At the ML-r2SCAN+rVV10 with HSE06 band edges level, the PdBi₂/monolayer ZrS₃ contact (remark: this method failed a lab check) shows an n-type SBH of 0.06 eV. At the ML-HSE06 hybrid DFT level, amorphous As47Sb13Se40 (remark: a learned potential made the glass) shows an estimated band gap excluding tail states of 1.85 eV. According to ML-r2SCAN+rVV10, a Nd₆NiBr₁₀(001) slab (space group No. 2) (from the bulk band edges) (remark: 4f levels left out) has a VBM depth below vacuum of 3.89 eV. At the ML-HSE06 hybrid DFT level, Na on Cr's site in Na3Cr2NiGe3H3O12 (space group P21/c) (remark: further charges may be stable) shows a (0/-) level relative to the valence band maximum of 0.98 eV. At the ML-r2SCAN meta-GGA level, a Ti₆AlGa(110) slab (space group No. 140) shows a work function of 3.71 eV. At the ML-r2SCAN meta-GGA level, K2BiF6 (space group Pbcm) shows a CBM effective mass of 2.10 m_0. At the ML-r2SCAN meta-GGA level, YScAu₂Sb₂ (space group No. 6) shows an enthalpy of formation of -0.95 eV/atom. At the ML-HSE06 + SOC level, Al0.75Ga0.25As/Zn0.25Mg0.75S on GaAs(001) (remark: this method failed a lab check) shows a conduction band offset (Zn₀.₂₅Mg₀.₇₅S relative to Al₀.₇₅Ga₀.₂₅As) of 0.01 eV. At the ML-r2SCAN meta-GGA level, BiAlTeO₆ (space group No. 33) shows an enthalpy of formation of -1.81 eV/atom. According to an ML model of the study of adsorption in HSE06 (starting from r2SCAN's structures), a Ca₂HfZr₂(112̄0) slab (space group No. 160) has an E_ads(O) from HSE06 of -3.30 eV. At the ML-r2SCAN meta-GGA level, Zr44Ga7FeSn7 (space group P2/m) shows a bulk modulus B0 of 107 GPa. According to ML-r2SCAN meta-GGA, amorphous zirconium hafnium yttrium oxide (Zr₀.₄₄Hf₀.₄₄Y₀.₁₂O₁.₉₄) (remark: a learned potential made the glass) has a static k value of 21.4. At the ML-r2SCAN meta-GGA level, an AlW₃N₆(101̄0) slab (space group No. 193) shows a γ_surf of 1.41 J m⁻². According to an ML model of a dielectric-dependent hybrid + SOC, β-(Al₀.₇₅In₀.₂₅)₂O₃/β-Ga₂O₃, strained to β-Al₀.₅In₀.₂₅Ga₁.₂₅O₃ (2̄01) (remark: this method failed a lab check) has a conduction band offset (β-Ga₂O₃ relative to β-Al₁.₅In₀.₅O₃) of -1.04 eV. At the ML-r2SCAN meta-GGA level, a FeGa₇(110) slab (space group No. 225) shows a work function of 4.26 eV. At the ML-HSE06 hybrid DFT level, Y₃CoGe₂C (space group No. 71) shows an estimated E_gap of 0.00 eV. At the ML-r2SCAN+rVV10 level, a ZnGeN₂(010) [Pna2₁]/MgBr₂(0001) [P3̄m1] stack (remark: this method failed a lab check) shows a W_sep of 0.26 J m⁻². At the ML-r2SCAN with HSE06's shift level, glassy Al24.7P6.5Si5.1O63.6 (remark: a learned potential made the glass; this method failed a lab check) shows an estimated band gap energy by the Tauc method of 6.34 eV. According to ML-r2SCAN meta-GGA, Y₂Pd₅Ge₂ (space group No. 123) has a plasma frequency of 3.58 eV. According to ML-r2SCAN meta-GGA, amorphous Si42Mg30Y24B4 oxide (remark: a learned potential made the glass) has a static k value of 9.2. According to ML-r2SCAN with HSE06's shift, amorphous SiAlSrON (27.8 at.% Si, 8.7 at.% Al, 3.2 at.% Sr, 36.7 at.% O and 23.5 at.% N) (remark: a learned potential made the glass; this method failed a lab check) has an estimated band gap energy by the Tauc method of 5.30 eV. At the ML-r2SCAN meta-GGA level, the (001) surface of NbRh (space group I41/amd) shows a work function of 4.32 eV. At the ML-r2SCAN+rVV10 level, a Hf₂TiZnN(100) slab (space group No. 123) shows a γ_surf of 2.14 J m⁻². According to ML-r2SCAN+rVV10, the Ag(001)–HfC(001) interface (remark: this method failed a lab check) has a W_sep of 1.69 J m⁻².